Estimates for ideal, clean interfaces

a MgMoN2(10-12) (P6_3/mmc)/CdSnP2(100) (I-42d) junction was studied in surrogate r2SCAN+rVV10, where its W_sep equals 1.11 J m⁻².
a TaNi2(110) (I4/mmm)/AgGaS2(110) (I-42d) junction was studied in surrogate r2SCAN+rVV10 (remark: this method failed a lab check: work of separation), where its W_sep equals 2.22 J m⁻².
a FeSn(10-10) (P6/mmm)/Ta5Ge3(110) (I4/mcm) junction was studied in surrogate r2SCAN+rVV10, where its W_sep equals 3.01 J m⁻².
Within surrogate r2SCAN+rVV10, Cmcm BaPd(010) on P213 RuSi(110) (remark: this method failed a lab check: work of separation) is found to have a W_sep of 2.03 J m⁻².
Within surrogate r2SCAN+rVV10, a PdHg(110) (P4/mmm)/K(111) (Im-3m) junction is found to have a W_sep of 1.05 J m⁻².
Within surrogate r2SCAN+rVV10, R-3 Ba2BiSbO6(10-11) on F-43m SiC(111)B is found to have a W_sep of 2.4 J m⁻².
a TlI(010) (Cmcm)/BeS(110) (F-43m) junction was studied in surrogate r2SCAN+rVV10, where its W_sep equals 0.28 J m⁻².
a LaPb3(110) (Pm-3m)/NiS(10-11) (R3m) junction was studied in surrogate r2SCAN+rVV10, where its W_sep equals 1.86 J m⁻².